Q: What does ML-DFT-r2SCAN give for YC2 on InAlP2(001)?
A: The interface energy is -0.4 J/m².